| formula | space group | functional | remark | maximum zone-center phonon frequency (no LO-TO splitting) [cm-1] |
|---|---|---|---|---|
| SrNiO2 | R-3m | ML-r²SCAN+U | without LO-TO splitting | 515 |
| ordered Al₀.₁₂₅Ga₀.₈₇₅PN₂ | P6₃ | ML-r²SCAN | without LO-TO splitting | 1077 |
| C12H13NOS | P21 | ML-r²SCAN | without LO-TO splitting | 3174 |
| indium orthotantalate (InTaO₄) | P6₃22 | ML-r²SCAN+rVV10 | without LO-TO splitting | 842 |
| SrYAgS₃ | P2₁/m | ML-r²SCAN+rVV10 | without LO-TO splitting | 295 |
| Cs2HFe(CN)6 | P21/c | ML-r²SCAN | without LO-TO splitting | 2686 |
| dilithium metasilicate (Li₂SiO₃) | P2₁/c | ML-r²SCAN | without LO-TO splitting | 1081 |
| KAu(BrO₃)₄ | P1 | ML-r²SCAN | without LO-TO splitting | 920 |
| C₉H₁₀HoNO₉ | P-1 | ML-r²SCAN+rVV10 | without LO-TO splitting | 3688 |
| K₂SnI₆ | R-3m | ML-r²SCAN+rVV10 | without LO-TO splitting | 173 |
| ordered Hg₀.₈Zn₀.₂S | R3m | ML-r²SCAN+rVV10 | without LO-TO splitting | 318 |
| SnV4Te4S4 | Fmmm | ML-r²SCAN | without LO-TO splitting | 363 |
| Tl₂GeSe | I-42d | ML-r²SCAN+rVV10 | without LO-TO splitting | 205 |
| spinel cadmium aluminum selenide | - | ML-r²SCAN | without LO-TO splitting | 354 |
| Ba₂AsPd₄Se₇ | P2₁/m | ML-r²SCANh | without LO-TO splitting | 280 |
| ordered CuW₀.₅Mo₀.₅O₄ | P2/c | ML-r²SCAN | without LO-TO splitting | 918 |
| CuMn4ScSe8 | F-43m | ML-r²SCAN | without LO-TO splitting | 269 |
| KYCdSe3 | Cmcm | ML-r²SCAN+rVV10 | without LO-TO splitting | 219 |
| Na₃B₅O₈(OH)₂ | Fdd2 | ML-r²SCANh | without LO-TO splitting | 3216 |
| Ca₆Ru₂ON₆ | R-3 | ML-PBEsol+U | without LO-TO splitting | 714 |
| Li₉ZrSc₃Se₃S₈ | R-3m | ML-r²SCAN | without LO-TO splitting | 425 |
| KSi8As3 | P-6 | ML-r²SCAN+rVV10 | without LO-TO splitting | 493 |
| Rb2AuCl3 | Pnma | ML-r²SCAN+rVV10 | without LO-TO splitting | 239 |
| ferrous hydrazinium sulfate (Fe(N₂H₅)₂(SO₄)₂) | P-1 | ML-r²SCAN+U | without LO-TO splitting | 3486 |
| B22As3S4 | Pc | ML-r²SCAN | without LO-TO splitting | 1083 |
| SrY2O4 | C2/m | ML-r²SCANh | without LO-TO splitting | 611 |
| Zn₂InCr₃Se₈ | Amm2 | ML-r²SCAN | without LO-TO splitting | 283 |
| Be₂MoO₄ | Cmc2₁ | ML-r²SCAN | without LO-TO splitting | 899 |
| BT2 (BaTi₂O₅) | C2 | ML-HSE06 | without LO-TO splitting | 863 |
| H₁₈C₁₀NO₂ | P-1 | ML-r²SCAN | without LO-TO splitting | 3275 |
| LaYAs₄O₉ | P2/m | ML-r²SCAN | without LO-TO splitting | 846 |
| SmMn(SeO3)2Cl | P-1 | ML-r²SCAN+U | without LO-TO splitting | 856 |